At the ML-r²SCAN+rVV10 level, Sn(100) grown on HfB12(111) (remark: this method failed a lab check) shows a work of separation of 2.09 J/m².
According to ML-r²SCAN+rVV10, NbB2(11-20) grown on Hf2N2S(0001) (remark: this method failed a lab check) has a work of separation of 2.16 J/m².
At the ML-r²SCAN+rVV10 level, SmSF(001) grown on La2Si2O7(011) (remark: this method failed a lab check) shows a work of separation of 0.41 J/m².
At the ML-r²SCAN+rVV10 level, LaRh(010) grown on TbTe(100) (remark: this method failed a lab check) shows a work of separation of 1.17 J/m².
According to ML-r²SCAN+rVV10, I-42d ZnSnP2(100) on P-4m2 Ga2AsP(001) [zincblende (100)] (remark: this method failed a lab check) has a work of separation of 1.23 J/m².
At the ML-r²SCAN+rVV10 level, Ni3Sn4(100) grown on La2SiO5(010) (remark: this method failed a lab check) shows a work of separation of 1.11 J/m².
According to ML-r²SCAN+rVV10, In(101) grown on Ba3P14(010) (remark: this method failed a lab check) has a work of separation of 0.41 J/m².
According to ML-r²SCAN+rVV10, SrNbO3(010) grown on La2Zr2O7(110) (remark: this method failed a lab check) has a work of separation of 1.33 J/m².
At the ML-r²SCAN+rVV10 level, In(110) grown on Ag(111) (remark: this method failed a lab check) shows a work of separation of 1.60 J/m².
According to ML-r²SCAN+rVV10, CrN(100) grown on CsS(011) (remark: this method failed a lab check) has a work of separation of 0.36 J/m².
According to ML-r²SCAN+rVV10, Cu(111) grown on TeO2(101) (remark: this method failed a lab check) has a work of separation of 0.86 J/m².
According to ML-r²SCAN+rVV10, rhombohedral InSe(0001) grown on ScPO4(110) (remark: this method failed a lab check) has a work of separation of 0.21 J/m².
At the ML-r²SCAN+rVV10 level, SrMg2Bi2(0001) grown on GeSi(110) [Pnma] (remark: this method failed a lab check) shows a work of separation of 1.00 J/m².
According to ML-r²SCAN+rVV10, F-43m InP(110) on Fm-3m PtSn2(110) (remark: this method failed a lab check) has a work of separation of 1.14 J/m².
According to ML-r²SCAN+rVV10, CuScO2(10-10) grown on body-centered cubic W(110), coincidence cell 3 (remark: this method failed a lab check) has a work of separation of 2.22 J/m².
At the ML-r²SCAN+rVV10 level, MgGeN2(100) grown on Ca(110), coincidence cell 3 (remark: this method failed a lab check) shows a work of separation of 2.28 J/m².